Calculated results with some random noise added

Task: estimate the approximate HSE result for a defect pair of a C substitutional on Si and a Ga substitutional on Si in alpha-quartz SiO₂ in No. 154 (remark: the host may rearrange around C_Si–Ga_Si(+1)).
Answer: binding energy (positive if they attract) (C_Si(+1) + Ga_Si(0) → C_Si–Ga_Si(+1)) 0.9 eV

Q: What does approximate HSE give for a defect pair of the O self-interstitial and the O self-interstitial in cubic Y₂O₃ in No. 206 (remark: O_i–O_i(-4) is lower with its parts further apart)?
A: The binding energy (positive if they attract) (O_i(-2) + O_i(-2) → O_i–O_i(-4)) is -1.13 eV.

Q: What does approximate HSE give for Ti on Hf's site next to Zr on Hf's site in HfO2 in Pca21?
A: The binding energy (positive if they attract) (Ti_Hf(+1) + Zr_Hf(0) → Ti_Hf–Zr_Hf(+1)) is -0.2 eV.

Q: What does approximate HSE give for a defect pair of a C substitutional on O and a Ga substitutional on Hf in ordered Hf₀.₅Zr₀.₅O₂ in No. 7 (an ordered alloy) (remark: the host may rearrange around C_O(+4))?
A: The binding energy (positive if they attract) (Fermi level at mid-gap) is 2.96 eV.

Task: estimate the approximate HSE result for Ge on Al's site next to a vacancy of O in α-Al2O3 in R-3c (remark: Ge_Al–v_O can rearrange into a lower defect).
Answer: binding energy (positive if they attract) (Ge_Al(+1) + v_O(0) → Ge_Al–v_O(+1)) 2.03 eV

Task: estimate the approximate HSE result for a defect pair of a Mo substitutional on W and a vacant Se site in 2H-WSe₂.
Answer: binding energy (positive if they attract) (between neutral defects) -0.56 eV

Q: What does approximate HSE give for a defect pair of a substitutional Au atom and a Mn interstitial in Si?
A: The binding energy (positive if they attract) (Au_Si(0) + Mn_i(+1) → Au_Si–Mn_i(+1)) is 1.41 eV.

Q: What does approximate HSE give for S on O's site next to a vacancy of Ga in β-Ga2O3 in C2/m (remark: S_O–v_Ga can rearrange into a lower defect; v_Ga can rearrange into a lower defect)?
A: The binding energy (positive if they attract) (between neutral defects) is 4.12 eV.